Within ML-r2SCAN+D4, the (210) face of ordered GeTe0.5S0.5 in Pmc21 is found to have a surface energy of 0.23 J/m².